Approximate values from a learned model for known or invented materials.

| crystal | space group | method | transverse sound speed [km/s] |
|---|---|---|---|
| monoclinic Al2Au2Ga3 | P2/c | ML-DFT (r2SCAN) | 1.6 |
| trigonal YTaPd2Ga2 | P-3m1 | ML-DFT (r2SCAN) | 2.3 |